# Output of a DFT surrogate for possibly hypothetical materials

Q: What does ML-r²SCAN give for tetragonal AuMg2NiPt4 (space group I4/mmm, No. 139)?
A: The plasma frequency is 4.81 eV.

Q: What does ML-r²SCAN+rVV10 give for orthorhombic KSe6U2 (space group Immm, No. 71)?
A: The plasma frequency is 2.69 eV.

Q: What does ML-r²SCAN give for orthorhombic BeCo2Ge4KMn2 (space group Immm, No. 71)?
A: The plasma frequency is 2.53 eV.

Q: What does ML-r²SCAN give for rhombohedral CrOs4Se8 (space group R-3m, No. 166)?
A: The plasma frequency is 1.72 eV.

Task: estimate the ML-r²SCAN result for orthorhombic Ir5RuTi2 (space group Pbam, No. 55).
Answer: plasma frequency 4.97 eV

Q: What does ML-r²SCAN give for orthorhombic GaS2Sc4Se2Sr4 (space group Imm2, No. 44)?
A: The plasma frequency is 1.89 eV.

Task: estimate the ML-r²SCAN result for monoclinic AsBSi2 (space group C2, No. 5).
Answer: plasma frequency 1.40 eV

Task: estimate the ML-r²SCAN result for hexagonal Al5Ba2SnSr3 (space group P-6m2, No. 187).
Answer: plasma frequency 2.20 eV

Task: estimate the ML-r²SCAN+rVV10 result for monoclinic Cu2GeSTe2 (space group Cc, No. 9).
Answer: plasma frequency 0.68 eV

Task: estimate the ML-r²SCAN result for monoclinic O5PSc5 (space group C2/m, No. 12).
Answer: plasma energy in r2SCAN 3.17 eV

Q: What does ML-r²SCAN, from the Fermi surface give for hexagonal BiC2SbZr4 (space group P-6m2, No. 187)?
A: The mean plasma frequency is 4.68 eV.

Q: What does ML-r²SCAN give for hexagonal Fe3GeU2 (space group P6_3/mmc, No. 194)?
A: The plasma frequency is 2.49 eV.

Q: What does ML-r²SCAN give for cubic CdDy4Rh (space group F-43m, No. 216)?
A: The plasma frequency is 1.52 eV.

Task: estimate the ML-r²SCAN+rVV10 result for Cu4SnGe3As4 (space group R-3m).
Answer: plasma frequency 4.25 eV

Task: estimate the ML-r²SCAN result for MoPt4Ga3 (space group R-3m).
Answer: plasma frequency 3.99 eV

Task: estimate the ML-r²SCAN result for Tm2Ta3Si4 (space group R3m).
Answer: plasma frequency 2.37 eV